Neural-network predictions for real and hypothetical materials (not first-principles results)

SrFe2O4 [Pmmn], (201) surface, from the bulk band edges
functional: ML-r2SCAN+U
ionization energy: 5.01 eV

Cu5YSi3 [Cmcm], (100) face
functional: ML-r2SCAN
electron work function: 4.43 eV

LuAgO2 [P6_3/mmc]
functional: ML-HSE06
optical permittivity ε_opt: 4.26

ordered K1.25Na0.75MoO4 [P1], point defect Na_i, defect formation energy minimized over growth conditions
functional: ML-r2SCAN with HSE06 band edges
remark: further charges may be stable
formation energy (E_F = E_g/2): -0.61 eV

KNb0.5Sb0.5O3/Ba0.5Pb0.5SnO3 on PbZrO3(001)
functional: an ML model of a dielectric-dependent hybrid with spin–orbit coupling
remark: this method failed a lab check
conduction band offset ΔE_c (positive if lower in KNb0.5Sb0.5O3): -0.84 eV

Ni2Nb [P6_3/mmc], Nb_Ni + Ni_Nb antisite pair, charge: 0
functional: ML-r2SCAN
close anti-site pair energy: 1.44 eV

V3Ge [Cmcm], (041) face
functional: ML-r2SCAN
electron work function: 4.15 eV

ZnSr2SbP [Cmc2_1]
functional: ML-r2SCAN+rVV10
κ_L (avg., isotopically pure, 300 K, r2SCAN-BTE): 2.13 W m-1 K-1

Ba2ZnBiP [P21/m], (013) surface
functional: ML-r2SCAN+rVV10
specific surface energy: 0.58 J/m2

Cu2SrSe2 [Fddd]
functional: ML-HSE06
optical permittivity ε_opt: 7.42

RuAl(110) deposited on Si3N4(10−10) (α-silicon nitride type)
functional: ML-r2SCAN+rVV10 with HSE06 band edges
n-type SBH: 3.95 eV

BHCuN7 [P212121]
functional: ML-r2SCAN+rVV10
valence-band hole effective mass: 6.2 m_e